ML estimates for materials that may not exist:

[ML-HSE06+SOC] MgSe0.5625S0.4375/Zn0.6875Mg0.3125S0.8125Te0.1875 interface on a (110) Ge substrate (remark: this method failed a lab check): electron barrier from the first layer into the second = -0.4 eV
[ML-r²SCAN] AsMg2Pd9 [P-62m, hexagonal]: shear modulus = 40 GPa
[ML-r²SCAN] Li [Fm-3m], dilute O solute: heat of solution from its element = -4.0 eV
[ML-PBE0] Dy2MgO6Ti [P2_1/c, monoclinic]: static permittivity = 23